Machine-learning estimates, not calculations

{"formula": "baddeleyite-type HfO2", "case": "manganese in an interstitial position neighboring the hafnium vacancy", "xc": "ML-estimated HSE06 hybrid DFT", "remark": "shallow levels aren't counted", "(-/2-) CTL above the VBM [eV]": 2.96}
{"formula": "quartz (SiO2)", "sg": "P3221", "case": "phosphorus atom occupying an oxygen lattice site neighboring an arsenic atom occupying an oxygen lattice site", "xc": "surrogate HSE06 hybrid DFT", "remark": "shallow levels aren't counted", "(3+/2+) CTL above the VBM [eV]": 0.23}